Estimates from a network trained on simulations for materials that may not exist (not first-principles results)

amorphous 85.1SiO2-9.8Al2O3-5.2Y2O3 (mol%) was studied in ML-HSE06 hybrid DFT (remark: a learned potential made the glass), where its estimated Eg including tail states equals 5.96 eV. Li3Bi2PuS6 in P3m1 (at 300 K) was studied in ML-r2SCAN+rVV10, where its monoisotopic lattice thermal conductivity equals 1.67 W m⁻¹ K⁻¹. Within ML-r2SCANh, N16PtSr23 in No. 1 is found to have an estimated band gap of 1.12 eV. ZrC on In2AsP(001) was studied in ML-r2SCAN with HSE06 band edges (remark: this method failed a lab check), where its n-SBH equals -0.23 eV. Ba3N2O7P2Sr2 in No. 5 was studied in ML-r2SCAN meta-GGA, where its static k value equals 15.9. Within ML-r2SCAN+rVV10, amorphous 65.2ZnO-27.8ZrO2-7In2O3 (mol%) (remark: a learned potential made the glass) is found to have an elastic modulus of 105 GPa. AlBe2Rh2 in No. 127 was studied in ML-r2SCAN meta-GGA, where its shear modulus equals 100 GPa. Within ML-r2SCAN with HSE06 band edges, a Nb3Ga/AlSb (001) Schottky junction (remark: this method failed a lab check) is found to have an n-SBH of 1.00 eV. Within ML-r2SCAN meta-GGA, Mn4Nb3Fe3AsRh in P4/mmm is found to have a ΔEf of -0.13 eV atom⁻¹. Within ML-r2SCAN+rVV10 with HSE06 band edges, Sb(0001) on WO3(010) (monoclinic tungsten trioxide structure) is found to have an n-SBH of 0.17 eV. amorphous Zr90Hf10 oxide was studied in ML-r2SCAN with HSE06's shift (remark: a learned potential made the glass; this method failed a lab check), where its estimated Tauc band gap equals 5.07 eV. ordered Na0.4Li1.6O in No. 129 was studied in ML-HSE06 hybrid DFT, where its estimated band gap equals 5.59 eV. amorphous Zn54Ga24Sn22 oxide was studied in ML-r2SCAN meta-GGA (remark: a learned potential made the glass), where its static relative permittivity equals 13.5. Within ML-r2SCAN meta-GGA, the (100) KMgPO4·H2O surface in No. 7 (from the bulk band edges) is found to have an E_vac − E_VBM of 6.35 eV. Ti (0001) on top of ZrN (001) was studied in ML-r2SCAN+rVV10 (remark: this method failed a lab check), where its work of separation equals 3.30 J/m². Within ML-r2SCAN+rVV10, amorphous 25.9Ga2O3-36SnO2-18In2O3-20.1ZnO (mol%) (remark: a learned potential made the glass) is found to have an elastic modulus of 115 GPa.